# Machine-learning estimates for possibly hypothetical materials (not simulated directly)

When Sn8Sb3PdPt3Se (space group P4/mmm) is calculated with ML-r2SCAN+rVV10, the reflectivity at 550 nm is 61.2 %.
When MgIrGa4 (space group Pmma, no. 51) is calculated with ML-r2SCAN, the reflectivity at 550 nm is 59.2 %.
We ran ML-r2SCAN on LaYIrPt (space group Amm2) and found that its reflectivity at 550 nm is 53.0 %.
When BaMg8GaAu (space group Cm) is calculated with ML-r2SCAN, the reflectivity at 550 nm is 72.2 %.
When TaHg2Pd2 (space group Pmn21, no. 31) is calculated with ML-r2SCAN, the reflectivity at 550 nm is 53.0 %.
When Nb3In2Sn4 (space group C2/m, no. 12) is calculated with ML-r2SCAN, the reflectivity at 550 nm is 51.7 %.
We ran ML-r2SCAN on Mg20Ir3Pd2Au5 (space group P-31c) and found that its reflectivity at 550 nm is 65.5 %.
We ran ML-r2SCAN on CaPd4Bi (space group F-43m, no. 216) and found that its reflectivity at 550 nm is 58.0 %.